Machine-learning estimates, not calculations

C2/m TaSb2(10-1) on Ibam SiS2(100) by ML-predicted r2SCAN+rVV10 (remark: this method failed a lab check: work of separation) → work of separation 0.17 J/m²
Pd₃Sn(100) [Pm-3m] on top of BaTe₃(001) [P-42₁m] by ML-predicted r2SCAN+rVV10 (remark: this method failed a lab check: work of separation) → work of separation 1.93 J/m²
Zn₂SnO₄(100) [Imma] [spinel (110)] on top of RbIO₃(11-20) [R3m] by ML-predicted r2SCAN+rVV10 → work of separation 1.01 J/m²
P63/mmc V2AlC(0001) on P-3m1 MgBe2N2(10-11) by ML-predicted r2SCAN+rVV10 (remark: this method failed a lab check: work of separation) → work of separation 1.7 J/m²
CuPd(110)/W-ended CuAl2-structured W₂B(001) interface by ML-predicted r2SCAN+rVV10 (remark: this method has passed no lab check, and failed one on pairs that react) → work of separation 4.85 J/m²
Ir(111)/W-ended tungsten carbide-structured WC(0001) interface by ML-predicted r2SCAN+rVV10 (remark: this method has passed no lab check, and failed one on pairs that react) → work of separation 6.11 J/m²
Al(110) [Fm-3m] on top of Ti₃Se₄(10-10) [P6₃/m] by ML-predicted r2SCAN+rVV10 → work of separation 1.33 J/m²
P6/mmm NbB2(0001) on P63/mmc Hf(0001) by ML-predicted r2SCAN+rVV10 → work of separation 7.86 J/m²
Ti₂AlC(0001) [P6₃/mmc] on top of ZnV₂O₆(10-1) [C2/m] by ML-predicted r2SCAN+rVV10 (remark: this method failed a lab check: work of separation) → work of separation 4.41 J/m²
BiOBr(001) [P4/nmm] on top of GdScO₃(001) [Pnma] by ML-predicted r2SCAN+rVV10 → work of separation 0.54 J/m²
PrMg₂(110) [Fd-3m] on top of Cs₂GeF₆(110) [Fm-3m] by ML-predicted r2SCAN+rVV10 (remark: this method failed a lab check: work of separation) → work of separation 1.11 J/m²
AlInN₂(100) [Pmc2₁] [wurtzite (11-20)] on top of Lu₂Si₂O₇(110) [C2/m] by ML-predicted r2SCAN+rVV10 → work of separation 1.59 J/m²
Cmcm YGe3(010) on P63/mmc Ti2InN(0001) by ML-predicted r2SCAN+rVV10 → work of separation 3.95 J/m²
SrHg(100) [Pm-3m] on top of Sb₂S₃(100) [Pnma] by ML-predicted r2SCAN+rVV10 (remark: this method failed a lab check: work of separation) → work of separation 1.85 J/m²
Co(10-11) [P6₃/mmc] on top of SrCaSi(001) [Pnma] by ML-predicted r2SCAN+rVV10 (remark: this method failed a lab check: work of separation) → work of separation 2.23 J/m²
TaN(100) [Fm-3m] on top of SrCuAs(10-10) [P6₃/mmc] by ML-predicted r2SCAN+rVV10 (remark: this method failed a lab check: work of separation) → work of separation 1.25 J/m²
Ta₃N₅(001) [Cmcm] on top of CaCl₂(010) [Pnnm] by ML-predicted r2SCAN+rVV10 → work of separation 0.57 J/m²
Sr₂Sn(001) [Pnma] on top of Al₂O₃(100) [C2/m] by ML-predicted r2SCAN+rVV10 → work of separation 0.57 J/m²
Im-3m Nb(110) on P63/mmc TaS2(0001) by ML-predicted r2SCAN+rVV10 → work of separation 2.9 J/m²
TiAl(001) [P4/mmm] on top of ZrSi(001) [Cmcm] by ML-predicted r2SCAN+rVV10 → work of separation 3.49 J/m²
Cu₃Au(111)/fluorite-structured BaF₂(110) interface by ML-predicted r2SCAN+rVV10 (remark: this method failed a lab check: a work of adhesion's change between two substrates) → work of separation 0.41 J/m²
Im-3m Ta(111) on P63/mmc Sm(0001) by ML-predicted r2SCAN+rVV10 → work of separation 3.18 J/m²
Fm-3m LaS(100) on R-3m RbTmS2(0001) by ML-predicted r2SCAN+rVV10 (remark: this method failed a lab check: work of separation) → work of separation 0.21 J/m²
Pnma NiGe(101) on Fm-3m Au(110) by ML-predicted r2SCAN+rVV10 → work of separation 2.36 J/m²
ZnSnP₂(110) [I-42d] on top of PrScO₃(100) [Pnma] by ML-predicted r2SCAN+rVV10 → work of separation 1.27 J/m²
RbCl(100) [Fm-3m] on top of SrTe(100) [Fm-3m] by ML-predicted r2SCAN+rVV10 → work of separation 0.53 J/m²
Pm-3n V3Si(110) on P63/mmc Ta2AlC(0001) by ML-predicted r2SCAN+rVV10 → work of separation 4.9 J/m²
ZrB₁₂(110) [Fm-3m] on top of BaPd(010) [Cmcm] by ML-predicted r2SCAN+rVV10 → work of separation 2.23 J/m²
P-3m1 Ta2C(10-10) on Pnma CoB(110) by ML-predicted r2SCAN+rVV10 → work of separation 5.65 J/m²
YZn(111) [Pm-3m] on top of Cr(100) [Im-3m] by ML-predicted r2SCAN+rVV10 → work of separation 2.64 J/m²
Ti₅Si₃(10-10) [P6₃/mcm] on top of Sr₃SiO(010) [Pnma] by ML-predicted r2SCAN+rVV10 (remark: this method failed a lab check: work of separation) → work of separation 1.62 J/m²
MgH₂(110) [P4₂/mnm] on top of CaIr₂P₂(0001) [P3₂21] by ML-predicted r2SCAN+rVV10 → work of separation 1.27 J/m²